Machine-learning estimates, not calculations

estimated DFT-HSE06 gives As on O's site next to Sr on Hf's site in monoclinic HfO2 [P21/c] (remark: shallow levels aren't counted) a (+1/-1) thermodynamic transition level above the valence band edge of 2.66 eV.

ML-predicted DFT-HSE06 gives a Cl atom occupying an O lattice site complexed with a Se atom occupying an O lattice site in sapphire (alumina) (remark: shallow levels aren't counted) a (+4/+3) thermodynamic transition level above the valence band edge of 0.05 eV.